Machine-learning estimates for possibly hypothetical materials (not first-principles results)

crystal & symmetry & method & net magnetic moment μ [μ_B/atom] \\
\hline
LiTi14Si7B15H14 & #164 & ML-DFT-r2SCAN & 0.000 \\
IrAl15Si16O48 & #157 & ML-DFT-r2SCAN & 0.000 \\
NaLa2Cu3Ni2Sb5 & #187 & ML-DFT-r2SCAN & 0.001 \\
Ba8ZnGe2 & #12 & ML-DFT-r2SCAN & 0.089 \\
NaHf4N5 & #166 & ML-DFT-PBEsol & 0.000 \\
Mg2Ag3B5 & #221 & ML-r²SCAN+rVV10 & 0.000 \\
CoSn2Os2Fe4 & I4/mmm & ML-DFT-r2SCAN & 1.453 \\
TlLa5S8 & #82 & ML-DFT-r2SCAN & 0.000 \\
Mg8Zn3SnS12 & P1 & ML-r²SCANh & 0.000 \\
W12O2As11S11 & #143 & ML-r²SCAN+D4 & 0.000 \\
ordered In0.625Al0.375 & #140 & ML-DFT-r2SCAN & 0.000 \\
Sc2Mo2C3 & C2/m & ML-r²SCAN+rVV10 & 0.000 \\